{"formula": "Ba2Zn3Si", "sg": "Fmmm", "xc": "ML-DFT (r2SCAN)", "interband part of Im ε(ω) at a photon energy of 1 eV": 31.6}